Surrogate-model predictions

crystal	functional	remark	work of separation [J m⁻²]
bcc Cr(111)/cubic InP(111)A interface	ML-r2SCAN+rVV10	this method failed a lab check: work of separation	3.26
tetragonal WSi2(101)/fcc Co(100) interface	ML-r2SCAN+rVV10	-	4.06
Fd-3m MgSc2S4(110) on Cc Cu2GeSe3(010)	ML-r2SCAN+rVV10	-	0.74
orthorhombic Au2O3(010)/cubic Ge(111) interface	ML-r2SCAN+rVV10	-	2.68
bcc Mo(111)/bcc Li(111) interface	ML-r2SCAN+rVV10	-	2.38
hexagonal Nb3S4(11-20)/orthorhombic IrSi(101) interface	ML-r2SCAN+rVV10	-	1.68
fcc Ag(100)/cubic BaZrO3(110) interface	ML-r2SCAN+rVV10	this method failed a lab check: work of separation	0.84
CsCl-type PrHg(111)/tetragonal YSi2(103) interface	ML-r2SCAN+rVV10	-	1.98
cubic ZnGa2O4(100)/tetragonal LaOF(100) interface	ML-r2SCAN+rVV10	-	1.5
tetragonal Mo3B2(110)/fcc Pt(111) interface	ML-r2SCAN+rVV10	-	5.32
cubic TaIr3(110)/orthorhombic Y4C5(010) interface	ML-r2SCAN+rVV10	-	4.26
trigonal Ag2F(10-10)/tetragonal CuAl2(101) interface	ML-r2SCAN+rVV10	-	2.26
bcc Mo(110)/tetragonal Pd4S(100) interface	ML-r2SCAN+rVV10	-	4.57
hexagonal BaAgP(0001)/trigonal Se(10-10) interface	ML-r2SCAN+rVV10	-	1.02
hexagonal Sr(0001)/bcc K(111) interface	ML-r2SCAN+rVV10	-	0.42
hexagonal Cd(10-11)/orthorhombic Nb2C(011) interface	ML-r2SCAN+rVV10	-	2.45